ML-r²SCAN and r²SCAN+rVV10 predicts that potassium telluride (Pmn21, #31) has a static dielectric constant κ of 6.38. ML-DFT (r2SCAN) predicts that Sr3As4 (Fdd2, #43) has a static dielectric constant κ of 15.7. ML-r²SCAN+rVV10 gives NaLi2Bi (P-3m1, #164) a static dielectric constant κ of 14.4. ML-DFT (r2SCAN) gives NdIn2BiO6 (P3m1) a static dielectric constant κ of 27.5. ML-DFT (r2SCAN) predicts that BeZnCdTe3 (P-1, #2) has a static dielectric constant κ of 10.1. ML-r²SCAN and r²SCAN+rVV10 predicts that SbAsO4 (P21/m, #11) has a static dielectric constant κ of 16.3. ML-r²SCAN+U and HSE06 predicts that Ba2CoGe2O7 (C2/c, #15) has a static dielectric constant κ of 9.4. ML-r²SCAN and r²SCAN+rVV10 gives K3Sc3NpS8 (R-3m, #166) a static dielectric constant κ of 11.5.